NaHoP4O12 (P21/c) (300 K) was studied in ML-DFT (r2SCAN), where its isotopically pure lattice thermal conductivity equals 1.6 W m-1 K-1.
Within ML-DFT (r2SCAN), CsLaSi(CN2)4 (I-4) is found to have a m_h* of 4 m_e.